Machine-learning estimates, not calculations

{"compound": "wurtzite GaN", "system": "La occupying one Ga site next to a single B atom replacing Ga", "method": "ML-HSE06", "energy lowering upon pairing, B_Ga(0) + La_Ga(0) → B_Ga–La_Ga(0) [eV]": 0.57}
{"compound": "HfO2", "space_group": "Pca21", "system": "complex of cadmium replacing a hafnium atom and the hafnium vacancy", "method": "ML-estimated HSE06", "binding energy (positive if they attract) (Cd_Hf(-2) + v_Hf(-4) → Cd_Hf–v_Hf(-6)) [eV]": -0.96}